Task: estimate the ML-DFT-r2SCAN result for amorphous SiO2/HfO2 with an oxide layer of 50% Sn and 50% Ti, at 10.9×10¹⁴ cations/cm² (remark: a learned potential made the glass; this method failed a lab check; the HfO2 is largely crystalline).
Answer: ΔV_th -0.12 V

Task: estimate the ML-HSE06 on a learned potential's paths result for S migration by the interstitial mechanism in Zn4TeS3 (P-43m) (path: the easiest).
Answer: activation barrier for hopping 0.6 eV

Task: estimate the ML-DFT-HSE06 result for AgSrTeF(102) (P4/nmm) (from the bulk band edges).
Answer: IP 4.6 eV

Q: What does ML-DFT-r2SCAN give for YBa₂O₃Br (P4/nmm)?
A: The m_h is 2.1 mₑ.

Task: estimate the ML-DFT-r2SCAN result for the interface between crystalline W₃TiN₄ and ZrO₂, with 2 interfacial O atoms per nm² (remark: a learned potential made the glass; this method failed a lab check).
Answer: effective metal work function 4.0 eV

Q: What does ML-DFT-r2SCAN give for amorphous Ge91Ti6Rh3 oxide (remark: a learned potential made the glass)?
A: The energy of formation is -2.1 eV/atom.

Q: What does ML-DD-RSH-CAM with spin-orbit coupling give for Th₂NaAs₃ (P3̄m1)?
A: The predicted band gap is 1.1 eV.

Task: estimate the ML-r²SCAN+rVV10 with HSE06 band edges result for ZrS₂ monolayer supported on Td-MoTe₂ (remark: this method failed a lab check).
Answer: Schottky barrier to the conduction band 0.3 eV